{"formula": "PbSbF7", "sg": "P-1, #2", "xc": "ML-r²SCAN+rVV10", "electron effective mass m* [m₀]": 1.07}
{"formula": "Ru2Ca3O9", "sg": "P4mm, #99", "xc": "ML-DFT (r2SCAN)", "electron effective mass m* [m₀]": 7.7}
{"formula": "In3LiTe5", "sg": "C2/m, #12", "xc": "ML-r²SCAN, without spin-orbit coupling, over all directions", "electron effective mass m* [m₀]": 0.38}
{"formula": "InScLi2Cl6", "sg": "R-3, #148", "xc": "ML-r²SCAN+rVV10", "electron effective mass m* [m₀]": 2.8}